A fitted model's guesses for known or invented materials (not calculations):

[ML-r2SCAN+rVV10] CuAu(101)/ZrO2(−111) (baddeleyite type) interface (remark: this method failed a lab check): work of separation = 0.89 J m⁻²